## amorphous Hf56Ta25Y19 oxide
ML-DFT-r2SCAN results
remark: a learned potential made the glass
static dielectric constant: 19.4

## glassy SiGeON (21.6 at.% Si, 13.8 at.% Ge, 52.3 at.% O and 12.3 at.% N)
ML-DFT-r2SCAN results
remark: a learned potential made the glass
static dielectric constant: 5.52

## amorphous Al37Hf36Si27 oxynitride with 42% N
ML-DFT-r2SCAN results
remark: a learned potential made the glass
static dielectric constant: 13.2

## amorphous Fe80Al20 oxide
ML-DFT-r2SCAN results
remark: a learned potential made the glass
static dielectric constant: 13.8

## glassy boron gallium niobium lanthanum oxide (Ga/(B+Ga+Nb+La) = 0.26, Nb/(B+Ga+Nb+La) = 0.24, La/(B+Ga+Nb+La) = 0.17)
ML-DFT-r2SCAN results
remark: a learned potential made the glass
static dielectric constant: 13.2

## amorphous Hf86W14 oxynitride with 50% N
ML-DFT-r2SCAN results
remark: a learned potential made the glass
static dielectric constant: 24.4

## glassy tungsten aluminum germanium oxide (W0.76Al0.14Ge0.1O2.69)
ML-DFT-r2SCAN results
remark: a learned potential made the glass
static dielectric constant: 8.8

## glassy ITZO (Sn:In:Zn = 80:13:7)
ML-DFT-r2SCAN results
remark: a learned potential made the glass
static dielectric constant: 14.9

## glassy Se-Si-Al (29 at.% Si and 18 at.% Al, balance Se)
ML-DFT-r2SCAN results
remark: a learned potential made the glass
static dielectric constant: 8.4

## glassy tin silicon gallium tungsten oxide (Si/(Sn+Si+Ga+W) = 0.19, Ga/(Sn+Si+Ga+W) = 0.19, W/(Sn+Si+Ga+W) = 0.08)
ML-DFT-r2SCAN results
remark: a learned potential made the glass
static dielectric constant: 11.5

## amorphous Sn62Cu38 oxynitride with 30% N
ML-DFT-r2SCAN results
remark: a learned potential made the glass
static dielectric constant: 18.1

## amorphous Si59Y26Al15 oxynitride with 28% N
ML-DFT-r2SCAN results
remark: a learned potential made the glass
static dielectric constant: 9.7

## amorphous Al73Zr27 oxynitride with 22% N
ML-DFT-r2SCAN results
remark: a learned potential made the glass
static dielectric constant: 13.4

## glassy zirconium calcium tellurium oxide (Ca/(Zr+Ca+Te) = 0.24, Te/(Zr+Ca+Te) = 0.24)
ML-DFT-r2SCAN results
remark: a learned potential made the glass
static dielectric constant: 18.4

## amorphous Ge30As23Te47
ML-DFT-r2SCAN results
remark: a learned potential made the glass
static dielectric constant: 22.6

## glassy indium hafnium zinc tin oxide (Hf/(In+Hf+Zn+Sn) = 0.28, Zn/(In+Hf+Zn+Sn) = 0.22, Sn/(In+Hf+Zn+Sn) = 0.12)
ML-DFT-r2SCAN results
remark: a learned potential made the glass
static dielectric constant: 16.7